Properties predicted by machine learning for possibly hypothetical materials (not simulated directly):

ML-r2SCAN+rVV10 with HSE06 band edges run on ZnSe(110)/AlInP2(001) [zincblende (100)] heterojunction finished: Ev(film) - Ev(substrate) = -0.3 eV
ML-r2SCAN with HSE06 band edges run on CeAl2GeO7 (space group C2/c), Ce on Al's site (remark: further charges may be stable) finished: (0/-) charge transition level above the VBM = 3.8 eV
ML-r2SCAN run on GdRhIn5 (space group P4/mmm) finished: estimated energy gap = 0.0 eV
ML-r2SCAN run on Si2HfTcOs4 (space group R-3m), (01-12) facet finished: specific surface energy = 2.4 J/m²